Estimated by a model fitted to DFT

Crystal, Space group, System, Method, Remark, Result
c-BN, -, arsenic replacing boron paired with tungsten replacing boron, surrogate HSE, shallow levels aren't counted, charge-state transition level (4+/3+) referenced to the VBM 1.4 eV
wurtzite AlN, P6₃mc, tin replacing aluminum paired with a nitrogen-site vacancy, estimated HSE, shallow levels aren't counted, charge-state transition level (2-/3-) referenced to the VBM 5.38 eV
theta-Al₂O₃, C2/m, phosphorus replacing oxygen paired with silicon replacing aluminum, ML-estimated HSE, shallow levels aren't counted, charge-state transition level (4+/2+) referenced to the VBM 0.78 eV
beta-CSi, -, oxygen replacing silicon paired with sulfur replacing carbon, ML-estimated HSE, shallow levels aren't counted, charge-state transition level (2+/+) referenced to the VBM 1.81 eV
alpha-quartz SiO2, P3221, Sr on Si's site next to a vacancy of O, estimated HSE, shallow levels aren't counted, charge-state transition level (0/-) referenced to the VBM 4.75 eV
monoclinic HfO2, P21/c, Ti on Hf's site next to interstitial Cu, surrogate HSE, shallow levels aren't counted, charge-state transition level (2-/3-) referenced to the VBM 5.66 eV
α-quartz GeO₂, P3₁21, calcium replacing germanium paired with zinc replacing germanium, ML-predicted HSE, shallow levels aren't counted, charge-state transition level (0/-) referenced to the VBM 2.54 eV
cubic BAs, F-43m, Cl on As's site next to Ti on B's site, surrogate HSE, shallow levels aren't counted, charge-state transition level (+/0) referenced to the VBM 1.2 eV